Machine-learning estimates, not calculations

beta-Si3N4 (P63/m), Ga on N's site next to a vacancy of Si | ML-predicted HSE06 | energy gain upon Ga_N(+1) + v_Si(0) → Ga_N–v_Si(+1) 7.4 eV
corundum (Al2O3), interstitial Cl next to interstitial Cu | ML-HSE06 | fixed-charge binding energy for Cl_i(-1) + Cu_i(+1) → Cl_i–Cu_i(0) 1.09 eV
diamond-cubic Ge, complex of C replacing a Ge atom and Te on the Ge site | estimated HSE06 | neutral-state association energy 0.42 eV
4H-SiC (P63mc), substitutional Sn on the C sublattice next to a Cr interstitial | ML-predicted HSE06 | fixed-charge binding energy (q = -1) 0.37 eV
monoclinic HfO2, F-on-O substitution paired with B at a site normally held by Hf at nearest-neighbour distance | surrogate HSE06 | binding energy (positive if they attract) (B_Hf(-1) + F_O(+1) → B_Hf–F_O(0)) 0.89 eV
anatase (TiO2), Br_O substitutional defect as a nearest neighbour of substitutional Hf on the Ti site | ML-HSE06 | complex binding energy, Br_O(+3) + Hf_Ti(0) + h⁺ → Br_O–Hf_Ti(+4) -0.06 eV
crystalline InGaZnO4, with Ga and Zn ordered in rows, nearest-neighbour pair of the Mg_Zn substitutional defect and substitutional Be on the In site | ML-estimated HSE06 | stabilization energy of the pair in Be_In(+1) + Mg_Zn(0) → Be_In–Mg_Zn(+1) 0.11 eV
monoclinic Ga2O3, complex of sulfur at an oxygen site and a potassium atom at an interstitial site | ML-estimated HSE06 | equilibrium binding energy at the conduction band's bottom 0.02 eV
zinc-blende InP (F-43m), B replacing an In atom beside As replacing an In atom | ML-HSE06 | fixed-charge binding energy (q = 0) 0.13 eV
hexagonal GaN, W on Ga's site next to interstitial Be | ML-predicted HSE06 | binding energy of the neutral pair 1.16 eV
tetragonal SrTiO3, Be at a Sr site paired with W on the Sr site | ML-predicted HSE06 | binding energy (positive if they attract) (Be_Sr(-1) + W_Sr(0) → Be_Sr–W_Sr(-1)) 0.38 eV
A-type La2O3, substitutional Zn on the La site directly beside Al occupying one La site | estimated HSE06 | energy gain upon Al_La(+1) + Zn_La(+1) → Al_La–Zn_La(+2) 0.44 eV
α-quartz GeO2 (P3121), complex of Be at a Ge site and a H interstitial | ML-predicted HSE06 | binding energy (positive if they attract) (Fermi level at the host's own trapped hole's level) 0.5 eV
wurtzite AlN, As_N-La_Al pair | ML-estimated HSE06 | binding energy (positive if they attract) (between neutral defects) -0.07 eV
α-quartz SiO2 (P3221), first-neighbour pair formed by a single Li atom replacing Si and the Na_i defect | ML-estimated HSE06 | pair binding energy (Li_Si(-1) + Na_i(+1) → Li_Si–Na_i(0)) 2.26 eV
silicon, first-neighbour pair formed by the Co interstitial and a single Co interstitial | ML-predicted HSE06 | binding energy for E_F pinned at the valence band's top -0.26 eV
2H-WSe2 (P63/mmc), Cr interstitial directly beside one Cr atom in an interstitial position | estimated HSE06 | fixed-charge binding energy for Cr_i(+1) + Cr_i(+2) → Cr_i–Cr_i(+3) -0.3 eV
wurtzite ZnO (P63mc), Li on Zn's site next to interstitial Fe | ML-HSE06 | binding energy, neutral complex from neutral partners 3.39 eV
orthorhombic Si2N2O, Al_Si-P_O complex | surrogate HSE06 | binding energy of the -1 complex -0.13 eV
hexagonal BN, Nb_B-Be_i complex | ML-predicted HSE06 | charge-conserving binding energy for Nb_B(0) + Be_i(+2) → Nb_B–Be_i(+2) 1.51 eV
zinc-blende GaP (F-43m), V_Ga-Ni_i complex | ML-HSE06 | complex binding energy for total charge +1 1.54 eV
monoclinic ZrO2, single Lu atom replacing Zr adjacent to Ca on the Zr sublattice | estimated HSE06 | binding energy for all-neutral constituents 0.79 eV
Hf0.5Zr0.5O2 in hafnia's polar orthorhombic form, with Hf and Zr in alternate (001) planes, one Sc atom in place of a host Hf atom in the first coordination shell of a single Na atom replacing Hf | estimated HSE06 | energy released by the reaction Na_Hf(+1) + Sc_Hf(-1) → Na_Hf–Sc_Hf(0) 0.84 eV
bixbyite In2O3, Hf on In's site next to interstitial Cl | estimated HSE06 | binding energy (Fermi level at mid-gap) -0.2 eV